At the ML-r2SCAN + spin-orbit coupling level, La2PH3 in C2/m shows a linear spin-splitting coefficient for holes of 0.0000 eV Å.